Surrogate-model predictions (not first-principles results)

Q: What does ML-DFT-r2SCAN give for ScPtCo in Cmcm?
A: The lowest unscreened intraband plasma energy over electric-field directions is 2.94 eV.

Task: estimate the ML-DFT-r2SCAN result for Mg6PtSn in P4/mmm.
Answer: lowest unscreened intraband plasma energy over electric-field directions 5.71 eV

Q: What does ML-DFT-r2SCAN give for TiAl₁₀Sb₃Ru₂Pt₃₆ in P3̄m1?
A: The lowest unscreened intraband plasma energy over electric-field directions is 1.77 eV.

Task: estimate the ML-DFT-r2SCAN result for Ba2Ru2Si2C in C2/m.
Answer: lowest unscreened intraband plasma energy over electric-field directions 1.86 eV

Task: estimate the ML-DFT-r2SCAN result for VNi₂Ir₈ in C2/m.
Answer: lowest unscreened intraband plasma energy over electric-field directions 3.60 eV

Q: What does ML-DFT-r2SCAN give for TaAl2VN in P4/mmm?
A: The lowest unscreened intraband plasma energy over electric-field directions is 3.58 eV.

Q: What does ML-DFT-r2SCAN give for Y₁₆Mg₃AlCo₂Ir₂ in R3̄m?
A: The lowest unscreened intraband plasma energy over electric-field directions is 1.54 eV.

Task: estimate the ML-DFT-r2SCAN result for Mg2AgGa in Pmm2.
Answer: lowest unscreened intraband plasma energy over electric-field directions 6.18 eV